formula & functional & remark & electron injection barrier [eV] \\
\hline
ML tin monoxide on an AuIn₂(111) electrode & ML-r2SCAN+rVV10 with HSE06 band edges & this method failed a lab check & 1.69 \\
ML germanium selenide on a titanium disulfide electrode & ML-r2SCAN+rVV10 with HSE06 band edges & this method failed a lab check & 1.83 \\
monolayer HfS2 on Ag(111) & ML-r2SCAN+rVV10 with HSE06 band edges & this method failed a lab check & 0.24 \\
ML bismuth oxybromide on a graphite electrode & ML-r2SCAN+rVV10 with HSE06 band edges & this method failed a lab check & -0.17 \\
ML tin monosulfide on a titanium(101̄0) electrode & ML-r2SCAN+rVV10 with HSE06 band edges & this method failed a lab check & 0.73 \\
ML lead iodide on a tantalum carbide (100) electrode & ML-r2SCAN+rVV10 with HSE06 band edges & this method failed a lab check & -0.49 \\
ML hafnium disulfide on an indium(101) electrode & ML-r2SCAN+rVV10 with HSE06 band edges & this method failed a lab check & 0.24 \\
monolayer HfSe2 on RhTe2 & ML-r2SCAN+rVV10 with HSE06 band edges & this method failed a lab check & 0.33 \\
ML zirconium nitride chloride on a vanadium(100) electrode & ML-r2SCAN+rVV10 with HSE06 band edges & this method failed a lab check & -0.20 \\
monolayer antimonene on Pb(100) & ML-r2SCAN+rVV10 with HSE06 band edges & this method failed a lab check & 0.68 \\
ML hafnium disulfide on a cobalt(0001) electrode & ML-r2SCAN+rVV10 with HSE06 band edges & this method failed a lab check & 0.30 \\
ML tungsten diselenide on a copper(100) electrode & ML-r2SCAN+rVV10 with HSE06 band edges & this method failed a lab check & 0.71 \\
ML tin monosulfide on a titanium disulfide electrode & ML-r2SCAN+rVV10 with HSE06 band edges & this method failed a lab check & 1.89 \\
ML lead iodide on a ruthenium(112̄0) electrode & ML-r2SCAN+rVV10 with HSE06 band edges & this method failed a lab check & 0.65 \\
ML zirconium nitride chloride on a Ti₃C₂Cl₂ electrode & ML-r2SCAN+rVV10 with HSE06 band edges & this method failed a lab check & 0.25 \\
ML germanium monosulfide on a 1T-TaS₂ electrode & ML-r2SCAN+rVV10 with HSE06 band edges & this method failed a lab check & 1.94 \\
ML WSSe (Se side down) on a hafnium ditelluride electrode & ML-r2SCAN+rVV10 with HSE06 band edges & this method failed a lab check & 1.53 \\
ML zirconium disulfide on a nickel(100) electrode & ML-r2SCAN+rVV10 with HSE06 band edges & this method failed a lab check & 0.54 \\
ML lead iodide on a bismuth(0001) electrode & ML-r2SCAN+rVV10 with HSE06 band edges & this method failed a lab check & -0.09 \\
ML hafnium disulfide on a nickel ditelluride electrode & ML-r2SCAN+rVV10 with HSE06 band edges & this method failed a lab check & 0.28 \\
monolayer PbI2 on In(001) & ML-r2SCAN+rVV10 with HSE06 band edges & this method failed a lab check & -0.20 \\
ML MoSSe (S side down) on a zirconium carbide (100) electrode & ML-r2SCAN+rVV10 with HSE06 band edges & this method failed a lab check & 0.13 \\
monolayer GeS on Sn(101) & ML-r2SCAN+rVV10 with HSE06 band edges & this method failed a lab check & 1.02 \\
ML α-In₂Se₃ (tetrahedral indium down) on a gallium(010) electrode & ML-r2SCAN+rVV10 with HSE06 band edges & this method failed a lab check & 0.32 \\
ML tin monoxide on a titanium disulfide electrode & ML-r2SCAN+rVV10 with HSE06 band edges & this method failed a lab check & 3.22 \\
monolayer InSe on ZrSiS & ML-r2SCAN+rVV10 with HSE06 band edges & this method failed a lab check & 0.72 \\
monolayer PtSe2 on Sc(0001) & ML-r2SCAN+rVV10 with HSE06 band edges & this method failed a lab check & 1.38 \\
ML zirconium nitride chloride on a niobium diselenide electrode & ML-r2SCAN+rVV10 with HSE06 band edges & this method failed a lab check & 1.13 \\
ML palladium diselenide on an indium(001) electrode & ML-r2SCAN+rVV10 with HSE06 band edges & this method failed a lab check & 0.65 \\
ML platinum disulfide on an yttrium(0001) electrode & ML-r2SCAN+rVV10 with HSE06 band edges & this method failed a lab check & 1.57 \\
monolayer MoSi2N4 on Ta(100) & ML-r2SCAN+rVV10 with HSE06 band edges & this method failed a lab check & -0.03 \\
monolayer MoSi2N4 on As(0001) & ML-r2SCAN+rVV10 with HSE06 band edges & this method failed a lab check & 0.87 \\